Estimates for ideal, clean interfaces

platinum silicide (210) (MnP structure) covered by strontium(001) by ML-predicted r²SCAN+rVV10 (remark: this method has passed no lab check, and failed one on pairs that react) => work of separation W_sep 2.18 J/m2
cubic barium stannate (110) with a cubic germanium(100) overlayer by ML-predicted r²SCAN+rVV10 => work of separation W_sep 1.59 J/m2
tetragonal tantalum borate (110) with a tetragonal silver gallium selenide (110) overlayer by ML-predicted r²SCAN+rVV10 => work of separation W_sep 0.5 J/m2
tetragonal pentamolybdenum trisilicide (101) with a hexagonal technetium(10-11) overlayer by ML-predicted r²SCAN+rVV10 => work of separation W_sep 5.06 J/m2
cubic calcium(110) with a cubic lanthanum dihydride (111) overlayer by ML-predicted r²SCAN+rVV10 => work of separation W_sep 0.85 J/m2
Pnma BaH2(100) on Pmn21 Ag3PS4(010) by ML-predicted r²SCAN+rVV10 => work of separation W_sep 0.91 J/m2
orthorhombic ScAlN2(100) [wurtzite (11-20)] with a cubic vanadium(110) overlayer by ML-predicted r²SCAN+rVV10 (remark: this method failed a lab check: work of separation) => work of separation W_sep 3.52 J/m2
strontium fluoride (111) (fluorite structure) covered by platinum(111) by ML-predicted r²SCAN+rVV10 (remark: this method failed a lab check: a work of adhesion's change between two substrates) => work of separation W_sep 0.58 J/m2
cubic YPd3(111) with a trigonal Ti6O(0001) overlayer by ML-predicted r²SCAN+rVV10 => work of separation W_sep 4.22 J/m2
P63/mmc Ti2GaN(0001) on F-43m InAs(111)A by ML-predicted r²SCAN+rVV10 (remark: this method failed a lab check: work of separation) => work of separation W_sep 3.25 J/m2
tetragonal AlInAs2(112) [zincblende (110)] with a tetragonal Th2N2Te(103) overlayer by ML-predicted r²SCAN+rVV10 => work of separation W_sep 0.78 J/m2
Fm-3m Ag(100) on I-42d CuAlSe2(103) by ML-predicted r²SCAN+rVV10 (remark: this method failed a lab check: work of separation) => work of separation W_sep 1.04 J/m2